K2Ca(SeS3)2 [R-3m], (0001) surface by ML-r²SCAN+rVV10 → ionization potential 4.17 eV
NaPa3O8 (0001) [P-3m1] by ML-r²SCAN+rVV10 → ionization potential 5.10 eV
RhBr3 (0001) [R-3] by ML-r²SCAN+rVV10 → ionization potential 6.49 eV
LiTlThTe3 (023) [Cmcm] by ML-r²SCAN+rVV10 → ionization potential 5.05 eV